Machine-learning estimates (not first-principles results):

## KPuO2(NO3)3 [Cc]
ML-r2SCAN+U shifted to the HSE06 gap results
refractive index at 589 nm: 1.70